Machine-learning estimates, not calculations

monoclinic HfO2 (P21/c), interstitial Cu next to interstitial Hf by ML-HSE06 (remark: shallow levels aren't counted) => transition level above valence band (+4/+3) 3.33 eV